Na3AcO3Cl3 [Pnma, orthorhombic], 300 K; ML-r2SCAN; heat capacity weighted anharmonic linewidth percent of frequency: 7.0
Fe(110)/BaCu2S2(001); ML-r2SCAN+rVV10; shortest distance across: 2.3 Å
FeNi7F [Cmmm, orthorhombic]; ML-r2SCAN; volume: 11 Å³/atom
chervetite (Pb2V2O7); ML-r2SCAN shifted to the HSE06 gap; Abbe number: 19
Sr6PdSe5 [C2/m, monoclinic]; ML-r2SCAN+rVV10; vibrational free energy (298 K): -50 meV/atom
NiLaIr2Si2 [P4mm]; ML-r2SCAN+rVV10; spin polarisation of current: 7 %
Na2MgGe [P6_3/mmc, hexagonal]; ML-r2SCAN; distance to the next valence band: 0.00 eV
K2Li14Hf3O14 [Immm, orthorhombic]; ML-r2SCAN; electron Frohlich coupling: 3.2
ordered BeSe0.2S0.8 [I-4m2, tetragonal]; ML-HSE06+D3; predicted band gap with spin-orbit coupling: 3.6 eV
In3AsSe2O [Pmn2_1, orthorhombic]; ML-r2SCAN+rVV10 and r2SCAN; largest clamped film e31f: 0.35 C/m²
La3Y2Sn3 [P6_3/mcm, hexagonal]; ML-r2SCAN; resistivity times mean free path: 48 ×10⁻¹⁶ Ω m²
Hf7ScRuN3 [P-3]; ML-r2SCAN; formation energy with spin-orbit coupling: -1.1 eV/atom
Sr2BiTaO6 [C2/m, monoclinic]; ML-r2SCAN shifted to the HSE06 gap; refractive index at long wavelengths: 2.2
C18H28CoN6O12 [P-1]; ML-r2SCAN+rVV10; distance to the next conduction band: 0.3 eV
Cs8CdIn10P2Ir [P-1, triclinic]; ML-r2SCAN+rVV10; electron mass (along c): 1.0 m_e
Fm-3m HoTe(100) on I4/mmm Ca4Bi2O(001); ML-r2SCAN+rVV10; shortest distance across: 3.1 Å
Sb2Au4S3 [P63/m], at 300 K; ML-r2SCAN; isochoric heat capacity: 1.6 MJ/(m³ K)
CdZnSi2P4 [I-4], interstitial Te; ML-r2SCAN, against HSE06's band edges; defect's deepest level, from the nearer band edge: 0.7 eV
Sc4Ru7Sn6 [Im-3m, cubic]; ML-r2SCAN; volume: 18 Å³/atom
MgTiF6 [I4/m]; ML-r2SCAN; predicted least direct gap: 5.3 eV
β-W(100)/Ti3AlC(100), coincidence cell 2; ML-r2SCAN+rVV10; shortest distance across: 2.1 Å
Sr3P2 [P-3m1, trigonal]; ML-r2SCAN+rVV10; hole mass (along c): 0.18 m_e
I-42d CuAlSe2(101) on P21/m HfS3(001); ML-r2SCAN+rVV10; shortest distance across: 2.4 Å
Si2Ag2Pd5Rh5 [P4/mmm, tetragonal]; ML-r2SCAN; reflectance (650 nm): 65 %